Neural-network predictions for materials that may not exist (not calculations):

We ran ML-r2SCAN and r2SCAN+rVV10 on monoclinic Sb2 Zn1 [C2/c, No. 15] and found that its highest polar longitudinal frequency is 206 cm-1.

We ran ML-r2SCAN and r2SCAN+rVV10 on triclinic C10H16CdCl2O4P4 [P-1, No. 2] and found that its highest polar longitudinal frequency is 3125 cm-1.

We ran ML-DFT-r2SCAN on rhombohedral B2 Lu1 O6 Y1 [R-3, No. 148] and found that its highest polar longitudinal frequency is 1384 cm-1.

When BiN5 [Pnma] is calculated with ML-DFT-r2SCAN, the highest polar longitudinal frequency is 2046 cm-1.

We ran ML-r2SCAN+rVV10 and r2SCAN on triclinic Ag2 Ba1 Sr1 Te6 Tm2 [P1, No. 1] and found that its highest polar longitudinal frequency is 168 cm-1.

We ran ML-r2SCAN+rVV10 and r2SCAN on orthorhombic H3 I1 Li1 N1 [Cmc2_1, No. 36] and found that its highest polar longitudinal frequency is 3636 cm-1.

We ran ML-DFT-r2SCAN on hexagonal As1 Cl1 Mn3 S4 [P6_3mc, No. 186] and found that its highest polar longitudinal frequency is 367 cm-1.

We ran ML-r2SCAN+U and HSE06 on triclinic O8 Ti3 W1 [P-1, No. 2] and found that its highest polar longitudinal frequency is 814 cm-1.

We ran ML-r2SCAN and HSE06 on orthorhombic As1 Mg1 P1 Si1 [I2_12_12_1, No. 24] and found that its highest polar longitudinal frequency is 488 cm-1.

When K7RbInCuSb4 [Ibam] is calculated with ML-r2SCAN+rVV10 and r2SCAN, the highest polar longitudinal frequency is 198 cm-1.

When MgZn2Cd6Te9 [Amm2] is calculated with ML-r2SCAN+rVV10 and r2SCAN, the highest polar longitudinal frequency is 264 cm-1.

We ran ML-r2SCAN+rVV10 and r2SCAN on BrOF3 [P212121] and found that its highest polar longitudinal frequency is 908 cm-1.

We ran ML-DFT-r2SCAN on Pr2GeO5 [C2/c] and found that its highest polar longitudinal frequency is 821 cm-1.

We ran ML-r2SCAN+rVV10 and r2SCAN on AuAlTe2 [Ibam] and found that its highest polar longitudinal frequency is 347 cm-1.

When monoclinic La2 O6 Sn1 Ti1 [P2_1/c, No. 14] is calculated with ML-r2SCAN+U and HSE06, the highest polar longitudinal frequency is 664 cm-1.

We ran ML-DFT-r2SCAN on orthorhombic Ba1 O8 V2 Zn2 [Pna2_1, No. 33] and found that its highest polar longitudinal frequency is 955 cm-1.

We ran ML-r2SCAN+rVV10 and HSE06 on orthorhombic Ba1 C2 N4 Zn1 [Pbca, No. 61] and found that its highest polar longitudinal frequency is 2248 cm-1.

When Cu2AlGaTe2Se2 [C2] is calculated with ML-r2SCAN and r2SCAN+rVV10, the highest polar longitudinal frequency is 348 cm-1.

We ran ML-r2SCAN and r2SCAN+rVV10 on orthorhombic F8 La1 N3 O1 [Immm, No. 71] and found that its highest polar longitudinal frequency is 2198 cm-1.

We ran ML-r2SCAN+rVV10 and r2SCAN on tetragonal Cd1 Fr2 Ge1 Te4 [I-42m, No. 121] and found that its highest polar longitudinal frequency is 224 cm-1.

When CdZnGe2P4 [I-4] is calculated with ML-r2SCAN and r2SCAN+rVV10, the highest polar longitudinal frequency is 398 cm-1.

When tetragonal Ce2 Co1 Ni1 O6 [I4/mcm, No. 140] is calculated with ML-r2SCAN+U and HSE06, the highest polar longitudinal frequency is 670 cm-1.

When monoclinic Be2 O4 Ti1 [P2_1/c, No. 14] is calculated with ML-DFT-r2SCAN, the highest polar longitudinal frequency is 1041 cm-1.

We ran ML-r2SCAN+rVV10 and HSE06 on monoclinic I2 Mo1 O8 [C2/m, No. 12] and found that its highest polar longitudinal frequency is 948 cm-1.

We ran ML-DFT-r2SCAN on monoclinic Ca3 Mg2 N8 Zn7 [C2/c, No. 15] and found that its highest polar longitudinal frequency is 657 cm-1.

We ran ML-DFT-r2SCAN on Cs2Se3O9(TeO3) [P63] and found that its highest polar longitudinal frequency is 958 cm-1.

When triclinic La2 O12 Pb2 Se1 Ti2 [P-1, No. 2] is calculated with ML-DFT-r2SCAN, the highest polar longitudinal frequency is 846 cm-1.

When C13H18O2 [P-1] is calculated with ML-DFT-r2SCAN, the highest polar longitudinal frequency is 3265 cm-1.

We ran ML-r2SCAN+U and HSE06 on tetragonal As1 Cr1 Hf1 O6 [P4/nbm, No. 125] and found that its highest polar longitudinal frequency is 817 cm-1.

When trigonal In2 O6 W1 [P321, No. 150] is calculated with ML-DFT-r2SCAN, the highest polar longitudinal frequency is 816 cm-1.

We ran ML-r2SCAN and r2SCAN+rVV10 on orthorhombic As3 In1 Sr3 [Pnma, No. 62] and found that its highest polar longitudinal frequency is 213 cm-1.

We ran ML-DFT-r2SCAN on Sc3PdO6 [Cmc21] and found that its highest polar longitudinal frequency is 707 cm-1.